All values below are estimates from a machine-learned model of what the named method would give, not calculations or measurements. Some random noise has been added.

The surrogate HSE06 data give the binding energy (separated minus paired, all defects neutral) for Nb at a site normally held by Hf with Na at a site normally held by Hf as its nearest neighbour in HfO2 (Pca21) as about 5.2 eV.
[surrogate HSE06] The pair dissociation energy (energy needed to split the neutral pair into isolated neutral defects) for the nearest-neighbour configuration of an interstitial Cr atom and an extra Pd atom between lattice sites in GaAs (F-43m) is about 0.8 eV.
System: interstitial O in the first coordination shell of one Cu atom in an interstitial position in ZrSiO4 (I41/amd); functional: surrogate HSE06; binding energy (drop in energy from two distant neutral defects to one neutral pair): 2.61 eV.
The binding energy (drop in energy from two distant neutral defects to one neutral pair) that surrogate HSE06 assigns to substitutional Pt on the Ga site as a nearest neighbour of an extra Mo atom between lattice sites in Ga2O3 (C2/m) is 2.08 eV.
Q: What is the surrogate HSE06 binding energy (drop in energy from two distant neutral defects to one neutral pair) for Hf occupying one In site next to the Y_In substitutional defect in bixbyite In2O3? A: about 0.4 eV.
If you need the pairwise binding energy for the first-neighbour pair formed by substitutional Sr on the Te site and a single B adatom in monolayer MoTe2 (remark: all defects neutral), surrogate HSE06 gives -0.30 eV.
System: the nearest-neighbour pair of one Bi atom in place of a host Te atom and the Br_Te substitutional defect in zinc-blende ZnTe (remark: all defects neutral); functional: surrogate HSE06; defect-defect binding energy: 1.5 eV.
Within surrogate HSE06, the pairwise binding energy for one Ag atom in place of a host B atom with the Bi_N substitutional defect as its nearest neighbour in BN (P63/mmc) (remark: all defects neutral) comes to 4.9 eV.
With the surrogate HSE06 functional, the defect binding energy (pair and separate parts all uncharged, positive means bound) for monolayer WS2 containing the O-on-S substitution and the Li-on-W substitution as nearest neighbours works out to 0.7 eV.
In this work, the defect-defect binding energy for one Mo atom adsorbed on the sheet and an adsorbed Cu atom on neighbouring sites in monolayer MoS2 (remark: all defects neutral) at the surrogate HSE06 level is 0.11 eV.
